Estimates from a network trained on simulations for possibly hypothetical materials (not simulated directly).

Calculations on a-Al2O3 with a Tl3Co overlayer with ML-DFT-r2SCAN (remark: a learned potential made the glass; this method failed a lab check) yield an effective work function of 3.80 eV. Calculations on a-In0.8Er0.2O1.5 in contact with 1L MoS2 with ML-r²SCAN with hybrid band edges (remark: a learned potential made the glass; this method failed a lab check; 4f levels left out) yield a CBO (In0.8Er0.2O1.5 relative to MoS2) of -0.14 eV. Calculations on a (010)-oriented Ga7Ag8SbSe8Te8 surface (space group No. 1) with ML-DFT-r2SCAN yield a γ_surf of 0.26 J/m². Calculations on Cr5LiS8 (space group No. 57) with ML-r²SCAN+rVV10 yield a shear modulus μ of 42.2 GPa. Calculations on Rh at infinite dilution in Hf (hafnium) (space group No. 194) with ML-DFT-r2SCAN yield a solution energy relative to the elemental solute of -0.20 eV. Calculations on Pd9S8 (space group No. 225) with ML-DFT-r2SCAN yield an estimated bandgap energy of 0.00 eV. With ML-r²SCAN and r²SCAN+rVV10, we obtain for Ca2In4As3P (space group P3m1) a static k value of 18.5. Calculations on neutral V_Co in GaPdCo2 (space group No. 225) (Co-rich regime) with ML-DFT-r2SCAN yield a formation enthalpy of 0.43 eV. With ML-DFT-r2SCAN, we obtain for Mn3ZrB2 (space group No. 6) an estimated bandgap energy of 0.00 eV. Calculations on a Cu2ZnGeTe4(001)/SrS(100) stack with ML-r²SCAN+rVV10 with HSE06 band edges yield a valence band offset (Cu2ZnGeTe4 relative to SrS) of 1.52 eV. Calculations on S_Hg in Mg2HgS3 (space group No. 9) with ML-r²SCAN with HSE06 band edges (remark: further charges may be stable) yield a trap level Et − Ev (0/+1) of 0.95 eV. With ML-r²SCAN+rVV10, we obtain for 1L HfSe2 supported on PtTe an unrelaxed separation energy per unit area of 0.29 J/m². Calculations on a-In0.8Hf0.2O1.6 in contact with 4H-SiC with ML-r²SCAN with hybrid band edges (remark: a learned potential made the glass; this method failed a lab check) yield a CBO (In0.8Hf0.2O1.6 relative to 4H-SiC) of -1.85 eV. With ML-DFT-r2SCAN, we obtain for Sc2PbRb2O6 (space group No. 63) a shear modulus μ of 40.7 GPa. With ML-r²SCAN+rVV10, we obtain for C6H5IO (space group No. 9) a hole effective mass mh* of 4.8 mₑ. Calculations on a (112)-oriented Ga3Zr2Mg3 surface (space group No. 47) with ML-RPBE yield a DFT (RPBE) adsorption energy for H* of -0.70 eV. Calculations on Ag on Zn's site in CuZn2AlSe4 (space group I-42m) with ML-r²SCAN with HSE06 band edges (remark: further charges may be stable) yield a trap level Et − Ev (-1/0) of 0.55 eV. With ML-DFT-r2SCAN, we obtain for a dilute B solute in Fe (space group I-43m) a solution energy relative to the elemental solute of 0.10 eV. With ML-DFT-r2SCAN, we obtain for Hg35Al4Nb28Dy8Ba5 (space group No. 119) a heat of formation of -0.21 eV atom⁻¹. With ML-r²SCAN+rVV10 with HSE06 band edges, we obtain for TbAs(100) on top of MgS(100) (remark: this method failed a lab check; 4f levels left out) an electron Schottky barrier of 1.66 eV. With ML-r²SCAN+rVV10, we obtain for a film of Ru(0001) on ZrSi(111) (remark: this method failed a lab check) an ideal work of separation of 4.32 J/m². With ML-DD-RSH-CAM, we obtain for Fe_H in C14H14S2 (space group No. 121) (remark: further charges may be stable) a trap level Et − Ev (0/+1) of 2.08 eV. With an ML model of the study of adsorption in HSE06+D4 (starting from r²SCAN+rVV10's structures), we obtain for a (110)-oriented SnInCuS4 thiospinel surface (space group No. 74) a sulfur adsorption energy E_ads at the HSE06-D4 level of 0.24 eV. Calculations on the LaAl0.75Sc0.25O3/AgTa0.5Nb0.5O3 heterojunction grown on SrTiO3(001) with an ML model of a dielectric-dependent hybrid+SOC (remark: this method failed a lab check) yield a conduction band offset (AgTa0.5Nb0.5O3 relative to LaAl0.75Sc0.25O3) of -2.68 eV. With an ML model of a dielectric-dependent hybrid+SOC, we obtain for the β-(Al0.375Ga0.625)2O3/β-Al0.75In0.5Ga0.75O3 heterojunction grown on β-Al1.25In0.25Ga0.5O3(−201) (remark: this method failed a lab check) a conduction band offset (β-Al0.75In0.5Ga0.75O3 relative to β-Al0.75Ga1.25O3) of -0.43 eV. Calculations on Ni2Si/AlN(10-10) with ML-r²SCAN with HSE06 band edges (remark: this method failed a lab check) yield an electron Schottky barrier of 2.71 eV. Calculations on a-Si–Zr–O–N (19.6 at.% Si, 16.7 at.% Zr, 46.6 at.% O and 17.2 at.% N) with ML-r²SCAN+rVV10 (remark: a learned potential made the glass) yield a mass density (ρ) of 3.98 g/cm³. With ML-HSE06+SOC, we obtain for the AlGaAs (Al fraction 0.8125)/AlGaAs (Al fraction 0.5625) heterojunction grown on GaAs(001) (remark: this method failed a lab check) a conduction band offset (Al0.5625Ga0.4375As relative to Al0.8125Ga0.1875As) of 0.14 eV. With ML-r²SCAN with HSE06 band edges, we obtain for PdGa5 on Ge(001) (remark: this method failed a lab check) an electron Schottky barrier of 0.65 eV. Calculations on SnPBr (space group No. 76) with ML-r²SCAN+rVV10 yield a shear modulus μ of 11.5 GPa. Calculations on HgYKI3Cl3 (space group No. 8) with ML-r²SCAN+rVV10 yield a heat of formation of -1.61 eV atom⁻¹. Calculations on Pd6Cu3Co2V (space group No. 65) with ML-DFT-r2SCAN yield a heat of formation of -0.09 eV atom⁻¹.